ML estimates for materials that may not exist (not calculations):

ML-DFT-r2SCAN run on RaHfMg2Pb2O9 (space group Cmc2_1), (001) slab finished: ionization potential = 5.32 eV
ML-DFT-r2SCAN run on TlBiS2 (space group R-3m), (0001) surface finished: ionization potential = 4.36 eV